Surrogate-model predictions

tetragonal TiGa3 (001)/hexagonal LaCu2 (0001) stack / estimated r2SCAN+rVV10 / work of separation 2.7 J/m^2
rock-salt terbium arsenide (100)/rock-salt thorium monophosphide (100) stack / estimated r2SCAN+rVV10 / work of separation 1.8 J/m^2
P4/mmm TaRu(110) on P63/mmc Mg(10-10) / estimated r2SCAN+rVV10 / work of separation 2.8 J/m^2
tetragonal Sr4As2O (001)/orthorhombic dicalcium silicide (001) stack / estimated r2SCAN+rVV10 / work of separation 0.9 J/m^2
fcc gold (100)/monoclinic molybdenum dioxide (100) stack / estimated r2SCAN+rVV10 / work of separation 1.1 J/m^2
cubic cesium bromide (110)/rhombohedral KNdTe2 (10-11) stack / estimated r2SCAN+rVV10 / work of separation 0.3 J/m^2
thallium (0001)/B-ended scandium diboride (0001) interface / estimated r2SCAN+rVV10 (remark: this method has passed no lab check, and failed one on pairs that react) / work of separation 2 J/m^2
P63/mmc WS2(0001) on R-3m KSmS2(0001) / estimated r2SCAN+rVV10 / work of separation 0.2 J/m^2